# Estimates from a network trained on simulations for materials that may not exist (not first-principles results)

With ML-r²SCAN, we obtain for P₂Sb₂Sn₃Te (P2₁/m) (remark: without LO-TO splitting) an ω_max(Γ) of 278 cm-1. With ML-r²SCAN, we obtain for F₃Gd (P6₃/mmc) a high-frequency relative permittivity of 2.68. Calculations on amorphous Sr₀.₇₇Al₀.₁₅Zr₀.₀₈O₀.₈₁₂N₀.₂₂₉ with ML-r²SCAN+rVV10 (remark: a learned potential made the glass) yield an E_form of -2.62 eV/atom. Calculations on the (100) surface of CuBe12 (I4/mmm) with ML-r²SCAN yield a specific surface energy of 1.83 J m⁻². Calculations on amorphous Pb31Bi27Te24Ti18 oxide with ML-r²SCAN+rVV10 (remark: a learned potential made the glass) yield an E_form of -1.67 eV/atom. Calculations on a neutral Cu vacancy in BiCuOS (P3̄) (Cu-rich) with ML-r²SCAN yield a defect formation energy of -0.01 eV. With ML-r²SCAN, we obtain for AsC₂SV₄ (P6̄m2) an intrinsic resistivity at 300 K of 34.8 micro-ohm cm. Calculations on Ba₂Cl₉Cu₄H₃ (Pnnm) with ML-r²SCAN yield a predicted band-gap energy of 2.14 eV. Calculations on the Al₉B₈Ge₂Ni₁₀ (0001) surface (R3m) with ML-r²SCAN yield a specific surface energy of 1.13 J m⁻². Calculations on the O self-interstitial in Cd(NH₃)CO₃ (Pna2₁) with ML-r²SCAN+rVV10 with HSE06 band edges (remark: further charges may be stable) yield a (+1/0) CTL above the VBM of 0.62 eV. Calculations on In0.125Ga0.875As0.1875Sb0.8125/In0.6875Ga0.3125As0.4375Sb0.5625 on GaSb(001) with ML-HSE06 + SOC (remark: this method failed a lab check) yield a conduction band offset (second layer relative to the first layer) of -0.28 eV. Calculations on a VNi₂/AlGaSb₂(110) Schottky contact with ML-r²SCAN yield an interfacial energy σ of 0.67 J m⁻². With ML-HSE, we obtain for F₂MoO₂ (Pmc2₁) a predicted band-gap energy of 4.22 eV. Calculations on Cl₆LiNbTl (P3̄1c) with ML-r²SCAN+rVV10 yield an E_form of -1.61 eV/atom. Calculations on a VNi₂/Ga₂AsSb(001) Schottky contact with ML-r²SCAN with HSE06 band edges (remark: this method failed a lab check) yield an n-SBH of 0.15 eV. Calculations on the largely disordered Cd₃Al/ZrO₂ interface with ML-r²SCAN (remark: a learned potential made the glass; this method failed a lab check) yield an effective gate work function φ_m,eff of 3.70 eV. Calculations on SnV2I6 (P-3m1) with ML-r²SCAN+rVV10 yield a predicted band-gap energy of 1.71 eV. With ML-r²SCAN+rVV10, we obtain for the rutile-type SiO₂(110)–Na(110) interface (remark: this method failed a lab check) a reversible work per unit area to separate the interface into two free surfaces of 1.15 J m⁻². Calculations on a dilute Al dopant in La (P6₃/mmc) with ML-r²SCAN yield an impurity solution energy relative to its pure element of -0.65 eV. With ML-r²SCAN, we obtain for the Ba–Ti exchange defect in NZP-type BaO₂₄P₆Ti₄ (charge: 0) a defect formation energy E_form of a closely spaced antisite pair of 6.15 eV. Calculations on amorphous (ZnO)₀.₆₅₁(Ga₂O₃)₀.₁₅₁(MgO)₀.₁₄₅(In₂O₃)₀.₀₅₄ with ML-r²SCAN+rVV10 (remark: a learned potential made the glass) yield an E_form of -1.84 eV/atom. With ML-r²SCAN, we obtain for AuCsTe₃Th (Cmcm) (temperature: 300) a mean κ_lat at room temperature with no phonon–isotope scattering (r2SCAN phonon BTE) of 0.79 W m-1 K-1. With ML-r²SCAN, we obtain for GaInO₇Ti₂ (C2/c) (remark: without LO-TO splitting) an ω_max(Γ) of 821 cm-1. Calculations on amorphous Zr46Hf40Al14 oxynitride with 28% N with ML-r²SCAN with HSE06's shift (remark: a learned potential made the glass; this method failed a lab check) yield a predicted Tauc gap of 3.59 eV. With ML-r²SCAN+rVV10 with HSE06 band edges, we obtain for orthorhombic Ag₃PSe₄(010) covered by monoclinic ZnWO₄(010) a valence band offset (film relative to the substrate) of -2.12 eV. Calculations on a Mo₃P/InAlAs₂(001) Schottky contact with ML-r²SCAN with HSE06 band edges (remark: this method failed a lab check) yield an n-SBH of 0.60 eV. Calculations on the AlB₆Sc₂ (101̄0) surface (P6/mmm) with ML-r²SCAN yield an E_vac − E_F of 3.78 eV. Calculations on the NaO₆Sr₃Ta (101̄1) surface (R3̄c) with ML-r²SCAN yield a specific surface energy of 1.16 J m⁻². With ML-HSE06 with spin-orbit coupling where it matters, averaged at 300 K, over all directions, we obtain for BaGaIn₂P₃ (Pna2₁) a direction-averaged hole mass from HSE06 of 0.49 m_e. With ML-r²SCAN, we obtain for amorphous Ta₀.₈₆Sc₀.₁₄O₁.₁₈N₀.₇₈₇ (remark: a learned potential made the glass) a predicted electronic band gap taking tail states into account of 2.49 eV. With ML-HSE, we obtain for CuMnS₂ (P1) a predicted band-gap energy of 0.00 eV. With ML-r²SCAN, we obtain for Ca2RuAg (Amm2) a plasma energy ħω_p of 3.04 eV.